Output of a DFT surrogate for known or invented materials (not simulated directly):

ML-HSE06 + SOC run on GaAs0.9375P0.0625/GaAs0.8125Sb0.1875 on InP(001) (remark: this method failed a lab check) finished: band offset CBM(GaAs0.8125Sb0.1875) − CBM(GaAs0.9375P0.0625) = -0.02 eV
ML-r2SCAN and r2SCAN+rVV10 run on Rb2TeCl6 (space group P21/c) finished: electronic part of the relative permittivity (ε_el) = 3.23
ML-r2SCAN meta-GGA run on Hg in Ni at 450 K finished: grain-boundary segregation free energy ΔG_seg = -0.82 eV
ML-HSE06 + SOC run on ZnCdSe (Zn content 37.5%)–In0.25Al0.25Ga0.5As0.5625Sb0.4375 heterointerface, coherently strained to (001)-oriented InP (remark: this method failed a lab check) finished: band offset CBM(In0.25Al0.25Ga0.5As0.5625Sb0.4375) − CBM(Zn0.375Cd0.625Se) = 0.46 eV
ML-r2SCAN+U+rVV10 run on LiNiO2 (space group Pmmn), (012) surface finished: E_vac − E_VBM = 5.24 eV
ML-r2SCAN meta-GGA run on orthorhombic trisilver arsenide (Ag3As) (space group Pmmn), paired Ag-on-As and As-on-Ag antisites, charge: 0 finished: ΔE for site exchange of a nearby atom pair = 0.64 eV
ML-r2SCAN meta-GGA run on triclinic Cu3N3Nb2S (space group P1) finished: shear modulus = 57 GPa
ML-r2SCAN+rVV10 with HSE06 band edges run on VTe2/1L MoTe2 junction (remark: this method failed a lab check) finished: n-type Schottky barrier = 1.02 eV
ML-r2SCAN meta-GGA run on crystalline Au3Ta on amorphous HfSiO4 (remark: a learned potential made the glass; this method failed a lab check) finished: EWF = 4.71 eV
ML-r2SCAN, quasi-harmonic to first order run on Y4Nb3Zn8Ni15 (space group P3m1) finished: α_V/3 at 300 K (r2SCAN) = 11.4 10⁻⁶/K
ML-r2SCAN+rVV10 run on Fm-3m Li2S(111) on Pm-3m BaSnO3(100) (remark: this method failed a lab check) finished: work per unit area to separate the interface into two free surfaces = 1.28 J/m2
an ML model of a learned potential run on amorphous Te33As26S25Ga9Se7 finished: mass density = 4.53 g/cm3
ML-r2SCAN with HSE06 band edges run on tetragonal Bi2ClErO4 (space group P4/mmm), Bi-site Te (remark: further charges may be stable; 4f levels left out) finished: (0/+1) donor level above the valence band = 2.32 eV
ML-r2SCAN meta-GGA run on Al (space group P63/mmc), dilute Mn solute finished: heat of solution ΔH_sol from the pure element = -0.52 eV
ML-r2SCAN+rVV10 run on trigonal AlH4Li4N (space group P3m1) finished: E_f = -0.55 eV/atom
ML-r2SCAN with HSE06's shift run on amorphous Al0.42Hf0.41Zr0.17O0.9N0.6 (remark: a learned potential made the glass; this method failed a lab check) finished: estimated E_g (Tauc) = 3.63 eV